Surrogate-model predictions

1. cubic BN, single K interstitial paired with Zn at a site normally held by B at nearest-neighbour distance: ML-predicted HSE06 (remark: shallow levels aren't counted) location of ε(+1/0) above the valence band edge 0.36 eV
2. baddeleyite-type HfO2, Al at a Hf site next to a Mo atom occupying a Hf site: ML-predicted HSE06 charge-neutral pair binding energy 2.79 eV
3. alpha-quartz SiO2 (P3221), Mg_Si-Cu_i pair: surrogate HSE06 neutral-state association energy 7.02 eV
4. hafnon, HfSiO4, one As atom in place of a host Hf atom as a nearest neighbour of the Be-on-Hf substitution: surrogate HSE06 (remark: shallow levels aren't counted) depth of the +1/0 level below the CBM 6.18 eV
5. monoclinic ZrO2, complex of Al on the Zr site and substitutional Ta on the Zr sublattice: ML-estimated HSE06 neutral complex dissociation energy 4 eV
6. hexagonal La2O3, substitutional Sn on the La site in the first coordination shell of the Ni_i defect: surrogate HSE06 (remark: shallow levels aren't counted) charge transition level (+2/+1) below the conduction band minimum 2.69 eV
7. ZnS (F-43m), migration of interstitial niobium, zinc-blende, charge +1: ML-estimated HSE06 migration energy 1.15 eV
8. corundum (Al2O3), single Co interstitial in the first coordination shell of the Si_O substitutional defect: ML-predicted HSE06 (remark: shallow levels aren't counted) +8/+6 charge-state transition energy above the VBM 1.09 eV